According to ML-r²SCAN, Ca4Zn3Al (R-3m) has a Poisson's ratio of 0.230.

According to ML-r2SCAN+U, BaNaNiF6 (C2) has a Poisson's ratio of 0.351.